Surrogate-model predictions

Compound & Symmetry & Case & Functional & Result \\
\hline
monoclinic HfO2 & - & N interstitial and Lu occupying one Hf site on neighbouring sites & ML-predicted HSE06 & charge-conserving binding energy for Lu_Hf(-1) + N_i(-3) → Lu_Hf–N_i(-4) -0.39 eV \\
α-quartz SiO2 & - & P on Si's site next to Zn on Si's site & ML-predicted HSE06 & binding energy associated with P_Si(+1) + Zn_Si(-2) → P_Si–Zn_Si(-1) 2.47 eV \\
Si-I & - & Al on Si's site next to Cr on Si's site & ML-estimated HSE06 & fixed-charge binding energy for Al_Si(-1) + Cr_Si(+1) → Al_Si–Cr_Si(0) 0.77 eV \\
In0.5Ga0.5As, with In and Ga in alternate (001) planes (the real alloy is mostly random) & - & nearest-neighbour pair of one F atom in an interstitial position and the F_As substitutional defect & ML-estimated HSE06 & neutral complex dissociation energy 2.29 eV \\
4H-SiC & P63mc & nearest-neighbor pair of a hydrogen interstitial and scandium substituting for silicon & ML-predicted HSE06 & charge-neutral pair binding energy 3.55 eV \\
2H-MoS2 & P63/mmc & C on S's site next to interstitial Na & ML-predicted HSE06 & binding energy (attraction positive) for C_S(0) + Na_i(+1) → C_S–Na_i(+1) 0.32 eV \\
rutile TiO2 & - & Co_i-H_i complex & surrogate HSE06 & neutral-state association energy 0.15 eV \\
cubic Sc2O3 & - & P_O substitution paired with an extra, interstitial H atom & ML-estimated HSE06 & defect-pair binding energy for P_O(+3) + H_i(+1) → P_O–H_i(+4) 0.05 eV \\